- Ir solute in Al at 700 K: ML-r²SCAN free energy change per solute atom on segregation from the bulk to grain boundaries -0.62 eV
- Al solute in Au at 850 K: ML-r²SCAN free energy change per solute atom on segregation from the bulk to grain boundaries -0.28 eV
- O in Ir at 500 K: ML-r²SCAN free energy change per solute atom on segregation from the bulk to grain boundaries -1.43 eV
- Sn in Pd at 500 K: ML-r²SCAN free energy change per solute atom on segregation from the bulk to grain boundaries -0.26 eV
- Sb in hcp Co at 700 K: ML-r²SCAN free energy change per solute atom on segregation from the bulk to grain boundaries -0.59 eV
- Se solute in Au at 450 K: ML-r²SCAN free energy change per solute atom on segregation from the bulk to grain boundaries -0.50 eV
- Tl impurity in HCP Co at T = 700 K: ML-r²SCAN free energy change per solute atom on segregation from the bulk to grain boundaries -0.82 eV
- Ti solute in Ir at 600 K: ML-r²SCAN free energy change per solute atom on segregation from the bulk to grain boundaries -0.21 eV